Estimates, from a fitted model

# ML-estimated fundamental gap [eV]; ML-estimated formation enthalpy [eV/atom]; ML-estimated modulus of compression [GPa]
Ni0.52Sr0.48MnO3 | 1.41 -2.09 122
CsMg2Nb3O10 | 3.74 -2.89 87
RbLi2Sb (Fm-3m) | 1.43 -0.62 19.2
CdSe3Zr | 1.27 -1.17 49.2
Ba2Zn2FeSe5 | 1.32 -1.35 43.5
RbBr0.95I0.05 | 6.74 -2.01 13.9
KN2.4C0.6 | 4.79 -0.14 22.6
CsCe2Cu0.2Ag0.8Se4 | 1.61 -1.74 36.0
GeIn12O20 | 3.76 -1.90 171
Bi1.98As0.02O3 | 2.93 -1.22 57
Cs2AgBiBr5.91I0.09 | 2.16 -1.25 23.6
Li2SnTe0.85Si0.15O6 (Pnn2) | 4.18 -1.93 108
C2Li2Te | 2.45 -0.23 30.9
Na2Se4Zn3 | 2.84 -0.99 36.5
Ag2S4GeZn0.6Cd0.4 (Pc) | 2.39 -0.47 60
RbS3TiTl | 1.45 -1.24 26.1